# Neural-network predictions (not simulated directly)

ML-r2SCAN+rVV10 run on Mg2Ra2Sb2O (P63/mmc, No. 194) finished: electron effective mass m* = 0.29 m0
ML-r2SCAN+rVV10 run on orthorhombic K2Se3(010) grown on cubic PtP2(110) (remark: this method failed a lab check) finished: work of separation = 0.87 J m⁻²
ML-r2SCAN+rVV10 with HSE06 band edges run on ML MoS2 supported on Ta2Se (remark: this method failed a lab check) finished: electron Schottky barrier = 0.15 eV
ML-r2SCAN+rVV10 run on ScY2Tl3S6 (P-3, No. 147) finished: electron effective mass m* = 1.25 m0
ML-r2SCAN+rVV10 with HSE06 band edges run on Au(001) on top of SrO(110) finished: electron Schottky barrier = 2.43 eV
ML-RPBE run on (10-12) Ti5Sb3S surface (P63/mcm, No. 193) finished: adsorption energy of atomic hydrogen at the GGA-RPBE level = -0.79 eV
ML-DFT (r2SCAN) run on Sn6ScRb3CO17 (C2/c, No. 15) finished: mh* = 10.0 m0
ML-r2SCAN with hybrid band edges run on Ta0.7Zr0.3O2.35/GaN (remark: a learned potential made the glass; this method failed a lab check) finished: conduction band offset (CBO, the insulator relative to the semiconductor) = 1.31 eV
ML-r2SCAN+rVV10 run on C10H6F2N4 (P21/c, No. 14) finished: electron effective mass m* = 5.0 m0
ML-DFT (r2SCAN) run on Al2Au2Th (I4/mmm, No. 139), neutral Al vacancy (V_{Al}), Al-rich finished: defect formation enthalpy ΔHf = 1.80 eV
ML-DFT (r2SCAN) run on (110) AgTh surface (Pm-3m, No. 221) finished: γ_surf = 1.11 J m⁻²
ML-r2SCAN+rVV10 run on Cu(111) on top of HfSi2(101) (remark: this method failed a lab check) finished: work of separation = 2.98 J m⁻²